Properties predicted by machine learning for possibly hypothetical materials

Calculations on a (011)-oriented surface of TaW₄Mo₃ [Pmmm, no. 47] with ML-r2SCAN yield a WF of 3.98 eV.
Calculations on Na₂GeO₃ [I4/m, no. 87] with ML-r2SCAN (remark: without LO-TO splitting) yield a highest phonon wavenumber at q = 0 (without LO–TO splitting) of 822 cm⁻¹.
With ML-r2SCAN, we obtain for VNi₂Ga on top of Si (001) an interfacial energy of 0.17 J/m^2.
Calculations on LaScSi4 [Pbam] with ML-r2SCAN yield a ΔE_f of -0.56 eV atom⁻¹.
Calculations on HfNi₂Ga on top of AlGaAs₂ (110) with ML-r2SCAN yield an interfacial energy of 0.75 J/m^2.
With ML-r2SCAN, we obtain for AlGa2Co [Pmmm] a mean linear CTE at 300 K of 13.5 ppm/°C.
With ML-r2SCAN+rVV10, we obtain for Ba5Y8Zn4O21 [I4/m] a bulk modulus of 134 GPa.
Calculations on the β-(AlₓGa₁₋ₓ)₂O₃ (x = 0.375)/β-(AlₓGa₁₋ₓ)₂O₃ (x = 0.75) heterojunction (substrate: β-AlGaO₃(010)) with an ML model of a dielectric-dependent hybrid + spin-orbit coupling (remark: this method failed a lab check) yield a valence band offset of β-Al₀.₇₅Ga₁.₂₅O₃ with respect to β-Al₁.₅Ga₀.₅O₃ of 0.16 eV.
With ML-r2SCAN+rVV10 with HSE06 band edges, we obtain for monolayer PbI2 on Sb(01-12) (remark: this method failed a lab check) an n-type Schottky barrier height of -0.01 eV.
With ML-r2SCAN+D3, we obtain for glassy Ge₃₈S₄₃Sb₃Se₉Si₇ (remark: a learned potential made the glass) a ΔE_f of -0.24 eV atom⁻¹.
With ML-r2SCAN, we obtain for a (100)-oriented surface of Nb₃Si [Pmmn, no. 59] a WF of 4.33 eV.
Calculations on melt-quenched amorphous B₁₉Fe₆₃Ta₄Zr₁₄ with ML-r2SCAN (remark: a learned potential made the glass; the modulus is about 15% above a fully relaxed glass's) yield an E-modulus of 148 GPa.
With ML-r2SCAN+rVV10, we obtain for glassy Si₀.₇₆Ca₀.₂₄OxNy (N/(N+O) = 0.37) (remark: a learned potential made the glass) a mass density ρ_m of 2.76 g/cm^3.
Calculations on Ca₃Cd₃AsP₂Cl₃ [P6₃/mmc, no. 194] with ML-r2SCAN+rVV10 yield a ΔE_f of -1.49 eV atom⁻¹.
With ML-r2SCAN+U, we obtain for DyCr₂SbN₄O₄ [P6₄22, no. 181] a shear modulus G of 61 GPa.
Calculations on Mg₃Al₉Ge₂P₇ [Pmmm, no. 47] with ML-r2SCAN yield a predicted bandgap of 0.00 eV.